Estimates from a network trained on simulations for possibly hypothetical materials:

## Ni3Se2 (R32, No. 155)
ML-DFT (LDA) results
predicted energy band gap: 0.00 eV

## Mn2NdLaGe2H2 (P-3m1, No. 164)
ML-DFT-r2SCAN results
remark: 4f levels left out
predicted energy band gap: 0.00 eV

## Al6Pd5 (Immm, No. 71)
ML-DFT-r2SCAN results
predicted energy band gap: 0.00 eV

## Cr2NbBe2Ge (Imm2, No. 44)
ML-DFT-PBEsol results
predicted energy band gap: 0.00 eV